Estimates, from a fitted model

# ML-estimated direct band-gap energy [electron volts]
LiInSi (F-43m): 1.4
SrEr₀.₉₈Sc₀.₀₂CuSe₃: 2.3
Co4SiC4: 0.67
CeCrN₃: 1.4
Cu₀.₃₂Bi₂Se₂.₈₅S₀.₁₅ (R-3m): 0.51
La₃Cr₃Sn₆N₁₇: 2.2
SrTaCuSe₃: 0.9
SnS₀.₉₆Se₀.₀₄: 1.3
GeIrV: 1.8
CuAl₀.₆Ga₁.₄O₄: 2.6
CuSnS₂: 1.3
ZnCe₂Se₄: 1.6
Tm2Ga4Fe2SiO13: 3.1
Rb3ZnBr5: 5.3
Er₂LuN₃: 1.6
K₃In₂Cl₉: 5.1
Na₃BP₁.₈Sb₀.₂: 2.3
Nd₄RePb₄O₁₆: 2.0
Cs₂Mn₂Ga₂Ag₂O₇: 2.7
Zr₀.₅Ce₀.₅IrSb: 0.71
(CH₃NH₃)₃As₂I₉: 2.4
Ba₂YbOsO₆: 1.2
Na₂Eu₃Sn₂Se₈: 1.7
Cd₃Te₂Cl₂: 3.0
Sc1.87Fe0.13O3: 3.8
Ni(SiAs)3: 1.0
BaTiAs₂: 0.68
TbAgI₄: 2.8
Eu₃Li₂Sn₂S₈: 1.9
Sr₂BiNbO₆: 3.3
Sr₄Te₇: 1.6
ordered Al₀.₅In₀.₅N: 3.3